Estimates, from a fitted model

For each compound: ML-estimated band gap [eV]; ML-estimated zero-frequency dielectric constant; ML-estimated enthalpy of formation ΔH_f [eV atom⁻¹]; ML-estimated volume per atom [Å³]
Ni₀.₂₄Sr₀.₇₆CrO₄ [I4₁/a] = 1.9, 9, -2.2, 13.71
NaYbP2O6 = 2.9, 7.9, -2.8, 13.29
BaLi2SiSe4 = 3.2, 10, -1.4, 24.9
K₂PdC₁.₂Nb₀.₈ = 1.6, 14, -0.17, 22.9
Cs₂KYI₆ = 3.8, 6.8, -1.7, 47.9
Sc₀.₀₆Ga₁.₉₄O₃ = 5.1, 12, -2.3, 10.47
Cr₂Ge₂S₅ = 0.9, 19, -0.65, 18.47
Er₂Mo₂.₉₁W₀.₀₉O₁₂ = 3.3, 10, -2.6, 15.00